Surrogate-model predictions

Calculations on R-3 Mo3Te4(01-12) on Pmn21 AgCd2GaS4(100) with ML-estimated r2SCAN+rVV10 (remark: this method failed a lab check: work of separation) yield a work of separation W_sep of 0.4 J m-2. Calculations on the HgPo(100)/Mo(110) interface with ML-estimated r2SCAN+rVV10 yield a work of separation W_sep of 2.7 J m-2. With ML-estimated r2SCAN+rVV10, we obtain for the cubic C(100)/Sr2ZnN2(001) interface a work of separation W_sep of 1.4 J m-2. With ML-estimated r2SCAN+rVV10, we obtain for Fm-3m Au(100) on R32 Ni3Se2(10-11) a work of separation W_sep of 1.5 J m-2. Calculations on Fm-3m MgS(100) on C2/m As2Te3(001) with ML-estimated r2SCAN+rVV10 yield a work of separation W_sep of 0.3 J m-2. Calculations on the Cr(100)/GaGeTe(0001) interface with ML-estimated r2SCAN+rVV10 (remark: this method failed a lab check: work of separation) yield a work of separation W_sep of 0.8 J m-2. Calculations on the GdNbO4(010)/TmOI(001) interface with ML-estimated r2SCAN+rVV10 yield a work of separation W_sep of 0.2 J m-2. Calculations on the Li2AgSb(110)/La2SiO5(010) interface with ML-estimated r2SCAN+rVV10 yield a work of separation W_sep of 1.1 J m-2.